At the ML-r2SCAN+rVV10 level, Pt(001) on MoN(0001) (remark: this method failed a lab check) shows a work of separation W_sep of 3.30 J/m².